Estimates, from a fitted model

# ML-estimated band gap energy [electronvolts]; ML-estimated bulk modulus K [GPa]; ML-estimated melting temperature T_m [K]
Sn2AuI6.94Cl0.06, 1.63 13.2 522
Hf0.8SiTe0.2O4, 5.54 165 1981
Li1 O6 Ti2 Zn3, 1.46 137 1678
Ni2 O8 W3, 1.86 186 1676
VO0.8Sb0.2Cl, 1.62 35.3 1225
NaNb0.11Ta0.89O3, 3.79 156 1826
Ga3 Rb3 S20 Si7, 3.72 25.7 1101
La0.74Ti1.26O2.28N0.66, 1.00 157 2197
Hf1 Mg1 N2, 2.58 193 2834
In3 Nd1 Te6, 0.65 33.1 1072
Ba0.16Sr1.84WO5, 3.98 95 1923
Fe2 Hg1 Se4, 0.55 33.7 1013
Ge0.25Sn0.75Te2, 0.26 25.5 792
Sr0.94Yb0.06ReBr9 (P63/mmc), 1.72 10.5 499
K2 Nb1 Rb1 S4 (Fddd), 3.13 17.8 1082
Ce0.05La0.95F3, 7.73 93 1565
Cd0.97Ni0.03S, 2.47 61 1598
LaCoSO, 0.98 87 1710
Cd2Os1.94P0.06O7, 0.15 186 1559
NaB0.2N0.8O3, 4.23 25.8 623
Cs1 Ge1 Lu1 Se6 Sr2, 2.26 26.9 1390
Ge0.5Si0.5O2, 6.80 45.4 1429
Ca6 Ge6 H12 O24, 5.61 69 1163
Zn0.95Ga0.05P0.11Se0.89, 2.27 64 1567
Cr1 Mg3 N4, 2.03 117 1812
Ca1 Ni1 O8 Pt3, 1.93 99 1693
Cu2ZnSn0.41Ge0.59S4 (I-4), 1.82 78 1275
LaZn2.9Mg0.1P3, 0.46 71 1483
Ga0.9In0.1V4Se8, 0.17 83 1401
Ag2 P2 Se6 Sn1, 1.76 28.6 817
Rb1.5Tl0.5TeCl6, 2.68 14.7 732
Li2 Se4 Sn1 Sr1, 2.25 32.4 1204